Estimated by a model fitted to DFT

compound; space group; case; theory; remark; result
ordered ferroelectric Hf0.5Zr0.5O2; -; diffusion of interstitial Ta, +2 charge state; ML-estimated DFT (r2SCAN); -; migration barrier 2.41 eV
alpha-Al2O3; R-3c; As on O's site next to interstitial C; surrogate hybrid DFT (HSE06); shallow levels aren't counted; (+/3+) thermodynamic transition level above the valence band edge 2.83 eV